Estimated by a model fitted to DFT

According to estimated r2SCAN+rVV10, ThP(100) [Fm-3m] deposited on AlAs(110) [F-43m] (remark: this method failed a lab check: work of separation) has an ideal work of separation (W_sep) of 0.85 J m-2. At the estimated r2SCAN+rVV10 level, MoB2(10-14) [R-3m] deposited on SiB3(110) [Imma] (remark: this method failed a lab check: work of separation) shows an ideal work of separation (W_sep) of 3 J m-2. According to estimated r2SCAN+rVV10, the Fe(110)/VC(110) (rock salt type) interface (remark: this method has passed no lab check, and failed one on pairs that react) has a separation work of 5.06 J m-2. According to estimated r2SCAN+rVV10, P42/mnm RuO2(110) on F-43m CuI(110) (remark: this method failed a lab check: work of separation) has an ideal work of separation (W_sep) of 0.56 J m-2. According to estimated r2SCAN+rVV10, the Ca(111)/LiAlO2(100) (γ-LiAlO2 type) interface (remark: this method failed a lab check: a work of adhesion's change between two substrates) has a separation work of 0.4 J m-2. At the estimated r2SCAN+rVV10 level, Ir2P(110) [Fm-3m] deposited on GaAs(100) [F-43m] (remark: this method failed a lab check: work of separation) shows an ideal work of separation (W_sep) of 2.8 J m-2. According to estimated r2SCAN+rVV10, MnSb(10-10) [P6_3/mmc] deposited on Gd2Ti2O7(110) [Fd-3m] (remark: this method failed a lab check: work of separation) has an ideal work of separation (W_sep) of 0.56 J m-2. At the estimated r2SCAN+rVV10 level, Zn(0001) [P6_3/mmc] deposited on As2Te3(001) [C2/m] (remark: this method failed a lab check: work of separation) shows an ideal work of separation (W_sep) of 0.54 J m-2. According to estimated r2SCAN+rVV10, CsCl(110) [Pm-3m] deposited on InSe(0001) [P6_3/mmc] has an ideal work of separation (W_sep) of 0.19 J m-2. At the estimated r2SCAN+rVV10 level, PtAl(100) [P2_13] deposited on YMg(110) [Pm-3m] shows an ideal work of separation (W_sep) of 2.71 J m-2. At the estimated r2SCAN+rVV10 level, TaAs(001) [I4_1md] deposited on TmIn3(100) [Pm-3m] shows an ideal work of separation (W_sep) of 3.02 J m-2. At the estimated r2SCAN+rVV10 level, Sr2Ru3O10(100) [C2/m] deposited on Cu3Sn(100) [Pmmn] shows an ideal work of separation (W_sep) of 1.33 J m-2.